Approximate values from a learned model for real and hypothetical materials (not first-principles results)

triclinic KH2C5O4 in P-1, No. 2 by ML-DFT (r2SCAN) -> static dielectric constant 4.67
SiGe(001) contacted by titanium by ML-DFT (r2SCAN) -> interface energy -1.27 J/m²
tetragonal Ag2GaAlSe4 in I-4, No. 82, silicon dopant on a gallium site by ML-hybrid DFT (HSE06) (remark: further charges may be stable) -> transition level above valence band (+1/0) 1.88 eV
amorphous Ti90Al10 oxynitride with 70% N by ML-r2SCAN+rVV10 (remark: a learned potential made the glass) -> density 4.14 g/cm³